Machine-learning estimates, not calculations

estimated r2SCAN+rVV10 predicts that the chromium aluminum carbide (0001)/tantalum monoboride (010) interface has a work of separation of 6.1 J/m².
estimated r2SCAN+rVV10 predicts that P4/mmm FePt(001) on Fd-3m YNi2(111) has a work of separation of 3.52 J/m².